Calculated results with some random noise added

## silicon, interstitial Fe and substitutional C on the Si site side by side
approximate HSE06 results
binding energy at E_F = mid-gap: -0.25 eV

## θ-Al2O3, -2 state of Ge on Al moving with a neighbouring V_Al
approximate HSE06 results
migration barrier (along [0 1 0]): 2.94 eV

## zinc-blende GaP, magnesium replacing a gallium atom next to oxygen in place of one phosphorus atom
approximate HSE06 results
0/-1 thermodynamic level (from VBM): 1.97 eV

## C [Fd-3m], As on C's site next to interstitial C
approximate HSE06 results
thermodynamic +2/+1 level above the valence band: -0.18 eV

## rutile TiO2, diffusing La interstitials with charge +3
approximate r2SCAN results
remark: The r2SCAN search in the smaller supercell gave a path whose top lies 0.3 eV above this path's highest saddle in that same cell; r2SCAN's barrier changed by -0.38 eV from the smaller supercell to the larger, so it may not be converged in the cell's size; In r2SCAN a form with the displaced host atom further from the guest, or the host further rearranged, lies up to 0.7 eV below the lowest compact form
kinetic barrier to long-range diffusion (in all three dimensions): 1.46 eV

## bixbyite Sc2O3, In interstitial, q = +3
approximate r2SCAN results
migration barrier (in all three dimensions): 1.2 eV

## MoS2 [P63/mmc], Li_int in charge state +1, bulk 2H
approximate r2SCAN results
kinetic barrier to long-range diffusion (within the (0 0 1) plane): 0.4 eV

## 3C-SiC, O on the C sublattice immediately neighbouring substitutional P on the Si site
approximate HSE06 results
binding energy (positive if they attract) (Fermi level at mid-gap): -1.1 eV

## m-ZrO2, La_Zr-Mg_Zr pair
approximate HSE06 results
remark: the host may rearrange around La_Zr–Mg_Zr(0); the host may rearrange around La_Zr–Mg_Zr(-1)
0/-1 level, VBM-referenced: 0.57 eV

## hafnon, HfSiO4, nearest-neighbor pair of N on the O site and B at a Si site
approximate HSE06 results
remark: B_Si–N_O(+4) has rearranged away from the named sites
binding energy (attraction positive) for B_Si(0) + N_O(+4) → B_Si–N_O(+4): 4.33 eV

## wurtzite AlN, 1NN complex of an empty Al lattice site with substitutional Mg on the Al site
approximate HSE06 results
remark: Mg_Al–v_Al can rearrange into a lower defect; v_Al can rearrange into a lower defect
binding energy of the 0 complex: 0.53 eV

## HfZrO4 [Pc], nearest-neighbor pair of W on the Hf site and Mg replacing a Hf atom, an ordered alloy
approximate HSE06 results
remark: some electrons of Mg_Hf–W_Hf(-6) may be the host's own; Mg_Hf–W_Hf(-6) may not be converged; some electrons of W_Hf(-4) may be the host's own
complex binding energy for total charge -6: -0.9 eV

## cubic ZnTe, 1NN complex of the H_i defect with Cl on the Te sublattice
approximate HSE06 results
binding energy of the complex formed via Cl_Te(+1) + H_i(-1) → Cl_Te–H_i(0): 0.33 eV

## β-Si3N4, C on Si's site next to Ti on Si's site
approximate HSE06 results
+1/0 charge-state transition energy above the VBM: 0.7 eV

## hexagonal La2O3 [P-3m1], vacancy on the La site paired with a H atom at an interstitial site
approximate HSE06 results
remark: the host may rearrange around v_La–H_i(0); the host may rearrange around v_La(0)
E_B (neutral): 5.28 eV

## B4 ZnO, Li_Zn-Na_Zn pair
approximate HSE06 results
remark: a level of Li_Zn(0) may be missing; Li_Zn probably holds its hole too weakly here; a level of Na_Zn may be missing
neutral complex dissociation energy: 0.24 eV

## GeO2, Fe_i in the +2 charge state, α-quartz, unpaired electrons: 4
approximate HSE06 results
migration enthalpy (along [0 0 1]): 0.43 eV

## bixbyite In2O3 [Ia-3], hafnium at an indium site paired with a Ti_In substitution
approximate HSE06 results
binding energy (positive if they attract) (Hf_In(+1) + Ti_In(+1) → Hf_In–Ti_In(+2)): -0.39 eV

## monoclinic HfO2, C on O's site next to Sr on Hf's site
approximate HSE06 results
-1/-2 level relative to the VBM: 3.56 eV

## litharge-type SnO, complex of a hydrogen atom at an interstitial site and a hydrogen interstitial
approximate HSE06 results
binding energy of the complex formed via H_i(+1) + H_i(+1) → H_i–H_i(+2): 0.03 eV

## TaN [P-6m2], diffusing B interstitials, WC-type
approximate r2SCAN results
migration barrier (within the (0 0 1) plane): 0.55 eV

## bixbyite Y2O3, Hf-on-Y substitution paired with the Si-on-Y substitution at nearest-neighbour distance
approximate HSE06 results
+2/0 level relative to the VBM: 4 eV

## wurtzite GaN [P63mc], Sc_Ga-F_i complex
approximate HSE06 results
remark: Sc_Ga–F_i(+1) can rearrange into a lower defect; Sc_Ga–F_i can rearrange into a lower defect; the host may rearrange around Sc_Ga–F_i(+1); F_i can rearrange into a lower defect
stabilization energy of the pair in Sc_Ga(0) + F_i(+1) → Sc_Ga–F_i(+1): 0.41 eV

## CaF2 [Fm-3m], complex of substitutional La on the Ca sublattice and a vacancy on the F site
approximate HSE06 results
binding energy (positive if they attract) (La_Ca(0) + v_F(-1) → La_Ca–v_F(-1)): 0.37 eV

## zinc-blende BAs, complex of C at an As site and a vacancy on the As site
approximate HSE06 results
remark: C_As–v_As(-1) can rearrange into a lower defect; C_As–v_As(-2) can rearrange into a lower defect; at or just beyond a band edge in HSE06
(-1/-2) level measured from the valence band maximum: 1.79 eV

## rhombohedral LaAlO3 [R-3c], interstitial H in the first coordination shell of Sr on the La sublattice
approximate HSE06 results
binding energy (Fermi level at the valence band's top): -0.36 eV

## β-Ga2O3 [C2/m], zinc at a gallium site next to zinc in place of one gallium atom
approximate HSE06 results
neutral binding energy: 0.85 eV

## zinc-blende GaAs, Cu on Ga's site
approximate HSE06 results
position of the 0/-1 level above the VBM: -0.03 eV

## CuAu-I ordered InGaAs2 [P-4m2], H at an interstitial site and an interstitial H atom side by side, an ordered alloy
approximate HSE06 results
binding energy at E_F = mid-gap: 0.95 eV

## alpha-quartz SiO2, Sn at a Si site next to a Na atom at an interstitial site
approximate HSE06 results
pair binding energy for a Fermi level at the valence band's top: 0.28 eV

## BeO, B_i, q = -1, wurtzite
approximate r2SCAN results
migration barrier (within the (0 0 1) plane): 0.92 eV

## germanium, Ar in interstitial configuration carrying total charge 0
approximate r2SCAN results
energy barrier for diffusion (excluding formation) (in all three dimensions): 0.98 eV